Estimated by a model fitted to DFT

- C2/c Ta6S(001) on R3m InSe(0001): ML-predicted r2SCAN+rVV10 (remark: this method failed a lab check: work of separation) ideal work of separation 2.06 J m⁻²